Learned estimates of DFT results for possibly hypothetical materials (not calculations):

[ML-r2SCAN+rVV10 with HSE06 band edges] VSe2 contact to ML PbI2 (remark: this method failed a lab check): electron barrier = 1.0 eV
[ML-r2SCAN+rVV10] amorphous Ge14Si63Te23 (remark: a learned potential made the glass): Young's modulus = 63 GPa
[ML-r2SCAN+rVV10] Sc2AsTeO4 (#1): bulk modulus = 68 GPa
[ML-r2SCAN with HSE06 band edges] film of TaS2 on 6H-SiC (0001) (remark: this method failed a lab check): electron barrier = 0.0 eV